# Properties predicted by machine learning for known or invented materials (not simulated directly)

| Compound | Functional | Areal energy density of the interface [J m⁻²] |
|---|---|---|
| Fe3Si/Si(001) Schottky contact, with Pt segregated at the interface | ML-r2SCAN | 1.67 |
| TiRe on BAs(001) | ML-r2SCAN | 0.69 |
| WNi4/BAs(001) Schottky contact | ML-r2SCAN | 1.06 |
| Ta3B4/AlGaAs2(001) Schottky contact | ML-r2SCAN | 1.77 |
| Sc5Si3/GaSb(110) Schottky contact | ML-r2SCAN | 0.05 |
| NiBi2/c-BN(110) Schottky contact | ML-r2SCAN | 3.53 |
| Nb5Te4/ZnS(110) Schottky contact | ML-r2SCAN | 0.45 |
| Hf5Ge3/3C-SiC(001) Schottky contact | ML-r2SCAN | 1.81 |
| Pd2Ga/ZnO(000-1) Schottky contact | ML-r2SCAN | 1.35 |
| CoSi2/GaN(0001) Schottky contact | ML-r2SCAN | 1.38 |
| PdSi/diamond(001) Schottky contact | ML-r2SCAN | 3.91 |
| Ni4B3/BeTe(110) Schottky contact | ML-r2SCAN | 1.49 |